Machine-learning estimates for real and hypothetical materials (not simulated directly)

compound & space group & theory & absolute spin polarisation at the Fermi level [%] \\
\hline
NiTi$_{2}$Ta$_{14}$S$_{31}$ & #1 & ML-r2SCAN & 2.7 \\
Al$_{2}$GaFe & #51 & ML-r2SCAN & 0.2 \\
SrRu$_{2}$Rh$_{2}$B$_{4}$ & #81 & ML-r2SCAN & 3.1 \\
Ce2SbSe2 & P-3m1 & ML-r2SCAN & 63.2 \\
Cr2PtRhO4 & R-3m & ML-r2SCAN & 1.4 \\
Ca3Ni4TeS6 & P4mm & ML-r²SCAN+rVV10 & 0.8 \\
Sc$_{3}$NiBi$_{2}$ & #62 & ML-r²SCAN+rVV10 & 4.7 \\
Y$_{6}$CuAu$_{5}$ & #65 & ML-r2SCAN & 3.0 \\
WFe$_{3}$Co$_{4}$ & #166 & ML-r2SCAN & 35.6 \\
Ca$_{2}$Ir$_{12}$O$_{29}$ & #12 & ML-r²SCAN+U & 1.9 \\
ScAl$_{3}$Co$_{2}$ & #67 & ML-r2SCAN & 1.4 \\
Co4Al5Si & P3m1 & ML-r2SCAN & 3.3 \\